Surrogate-model predictions

formula & theory & remark & work of separation per unit area [J/m²] \\
\hline
I4/m Hf$_{5}$Te$_{4}$(110)/P$\bar{3}$m1 SrMg$_{2}$As$_{2}$(0001) & ML-r2SCAN+rVV10 & this method failed a lab check: work of separation & 0.6 \\
Pnma Ru$_{2}$Si(010)/Fm$\bar{3}$m HfB$_{12}$(110) & ML-r2SCAN+rVV10 & - & 4.9 \\